# Properties predicted by machine learning

| Crystal | Method | Remark | Electron barrier [eV] |
|---|---|---|---|
| monolayer HfS2 on IrTe2 | ML-r2SCAN+rVV10 with HSE06 band edges | this method failed a lab check | 0.31 |